Estimates, from a fitted model

ML-estimated work function [eV]:
MgSn2 4.12
TeIBr 5.03
BiAg3S3 5.08
CoNaK2F6 4.80
NaFe0.8Zn0.2As 2.64
SrBi2Te4 5.00
TiAu3 4.96
CdKC3S3N3 (space group No. 14) 4.92
Cu2SbH12C4Cl5 5.09
CuNaTeF 4.44
Ti0.98S0.02 4.18
NaBaOF (space group No. 129) 3.04
Zn1.59Sn0.41N2 (space group No. 186) 4.60
Zn3GeO 4.58
CoBaSF 3.34
Sm2Tb6BaTe13 4.27